Estimates, from a fitted model

entry: Cr0.1Ni0.9 | ML-estimated hardness | 1.91 GPa